According to ML-r2SCAN shifted to the HSE06 gap, Ca4N2HBr [Pmm2, #25] has an onset of direct absorption at 10 per μm of 3.6 eV.
At the ML-r2SCAN shifted to the HSE06 gap level, Ba2Cu2PuO6 [R-3m, #166] shows an onset of direct absorption at 10 per μm of 2.9 eV.
According to ML-r2SCAN shifted to the HSE06 gap, Y2PHCl2 [Ibam, #72] has an onset of direct absorption at 10 per μm of 2.9 eV.
At the ML-r2SCAN+rVV10 shifted to the HSE06 gap level, CsHgScTe3 [Cmcm] shows an onset of direct absorption at 10 per μm of 2.3 eV.
At the ML-r2SCAN+rVV10 shifted to the HSE06 gap level, AlPSe3 [P21/m] shows an onset of direct absorption at 10 per μm of 2.4 eV.
According to ML-r2SCAN+rVV10 shifted to the HSE06 gap, YSeI [Pmmn] has an onset of direct absorption at 10 per μm of 3.7 eV.
At the ML-r2SCAN+U+rVV10 shifted to the HSE06 gap level, Rb4FeO3 [P-1, #2] shows an onset of direct absorption at 10 per μm of 3.8 eV.
At the ML-r2SCAN shifted to the HSE06 gap level, La6ZnGe2S14 [P3, #143] shows an onset of direct absorption at 10 per μm of 3.7 eV.
At the ML-r2SCAN+rVV10 shifted to the HSE06 gap level, Rb4Mg6SiSnAs8 [P-1, #2] shows an onset of direct absorption at 10 per μm of 2.4 eV.
According to ML-r2SCAN+rVV10 shifted to the HSE06 gap, aluminum metaborate [C2/m, #12] has an onset of direct absorption at 10 per μm of 8.8 eV.
At the ML-r2SCAN+rVV10 shifted to the HSE06 gap level, Mg2SiS2O6F8 [I-42m] shows an onset of direct absorption at 10 per μm of 9.9 eV.
At the ML-r2SCAN shifted to the HSE06 gap level, KNaMoO4 [Pnma, #62] shows an onset of direct absorption at 10 per μm of 6.2 eV.
According to ML-r2SCAN+rVV10 shifted to the HSE06 gap, protactinium pentachloride [I4/m, #87] has an onset of direct absorption at 10 per μm of 4.2 eV.
At the ML-r2SCAN+rVV10 shifted to the HSE06 gap level, Ge11H12N2O3S [P-1, #2] shows an onset of direct absorption at 10 per μm of 3.3 eV.
According to ML-r2SCAN shifted to the HSE06 gap, Rb3PbMg2F9 [P-3m1] has an onset of direct absorption at 10 per μm of 6.8 eV.
According to ML-r2SCAN+U shifted to the HSE06 gap, YScVO4 [Pnma, #62] has an onset of direct absorption at 10 per μm of 3.2 eV.
According to ML-r2SCAN+rVV10 shifted to the HSE06 gap, Fr3H2Cl [Pm-3m, #221] has an onset of direct absorption at 10 per μm of 4.2 eV.
According to ML-r2SCAN+rVV10 shifted to the HSE06 gap, Sc2SiTe4 [Cm, #8] has an onset of direct absorption at 10 per μm of 1.3 eV.
According to ML-r2SCAN+rVV10 shifted to the HSE06 gap, Na3La3HfS8 [R-3m, #166] has an onset of direct absorption at 10 per μm of 3.7 eV.
At the ML-r2SCAN+rVV10 shifted to the HSE06 gap level, C13H14CuN4O2P [P-1, #2] shows an onset of direct absorption at 10 per μm of 3.7 eV.
At the ML-r2SCAN+rVV10 shifted to the HSE06 gap level, BeCdSn2As4 [I-42m, #121] shows an onset of direct absorption at 10 per μm of 1.8 eV.
At the ML-r2SCAN+rVV10 shifted to the HSE06 gap level, C7H16N2O4S [P-1, #2] shows an onset of direct absorption at 10 per μm of 7.0 eV.
At the ML-r2SCAN+rVV10 shifted to the HSE06 gap level, Na2PaSe3 [C2/m, #12] shows an onset of direct absorption at 10 per μm of 4.3 eV.
According to ML-r2SCAN+U shifted to the HSE06 gap, CaLa2GeO6 [P-1, #2] has an onset of direct absorption at 10 per μm of 6.5 eV.
At the ML-r2SCAN+rVV10 shifted to the HSE06 gap level, Y2SnBr2 [R-3c, #167] shows an onset of direct absorption at 10 per μm of 1.0 eV.
At the ML-r2SCAN shifted to the HSE06 gap level, CrMn2Si6 [C222, #21] shows an onset of direct absorption at 10 per μm of 1.5 eV.
According to ML-r2SCAN shifted to the HSE06 gap, Na3MnCrO8 [R3m, #160] has an onset of direct absorption at 10 per μm of 2.6 eV.
According to ML-r2SCAN shifted to the HSE06 gap + spin-orbit coupling, BiScSeO5 [C2/c, #15] has an onset of direct absorption at 10 per μm of 3.8 eV.
At the ML-r2SCAN shifted to the HSE06 gap level, Sr(PaO3)Cl [Pnma] shows an onset of direct absorption at 10 per μm of 5.7 eV.
At the ML-r2SCAN shifted to the HSE06 gap + spin-orbit coupling level, MgAl2Te4 [P-42m, #111] shows an onset of direct absorption at 10 per μm of 3.3 eV.
According to ML-r2SCAN shifted to the HSE06 gap, RbVF3 [P6_3/mmc, #194] has an onset of direct absorption at 10 per μm of 6.9 eV.
At the ML-r2SCAN+rVV10 shifted to the HSE06 gap level, InAsS4 [P2/m, #10] shows an onset of direct absorption at 10 per μm of 2.1 eV.